Estimated by a model fitted to DFT

ML-predicted r2SCAN+rVV10 predicts that hexagonal Tc (10-11)/tetragonal CuAl2 (110) has a work of separation of 4.32 J/m².
ML-predicted r2SCAN+rVV10 gives Fm-3m ScSe(100) on Fm-3m GeTe(100) (remark: this method failed a lab check: work of separation) a work of separation of 0.79 J/m².
ML-predicted r2SCAN+rVV10 predicts that rhombohedral Ti2O3 (11-20)/orthorhombic YGe (010) has a work of separation of 1.49 J/m².
ML-predicted r2SCAN+rVV10 predicts that fcc Cu (111)/triclinic Nb2Se9 (010) (remark: this method failed a lab check: work of separation) has a work of separation of 1.39 J/m².
ML-predicted r2SCAN+rVV10 predicts that P4/mmm CuAu(001) on I-42d ZnSnAs2(100) (remark: this method failed a lab check: work of separation) has a work of separation of 2.08 J/m².
ML-predicted r2SCAN+rVV10 gives cubic ZrOS (100)/defect chalcopyrite ZnAl2Se4 (100) a work of separation of 1.35 J/m².
ML-predicted r2SCAN+rVV10 gives rhombohedral LaAlO3 (01-12)/perovskite GdScO3 (100) a work of separation of 1.58 J/m².
ML-predicted r2SCAN+rVV10 gives R-3m LiCoO2(0001) on Fm-3m HfO2(110) a work of separation of 1.85 J/m².